{"compound": "La3GaO6", "space_group": "R-3", "system": "interstitial La", "method": "ML-HSE06", "remark": "further charges may be stable", "transition level below conduction band (+1/0) [eV]": 1.1}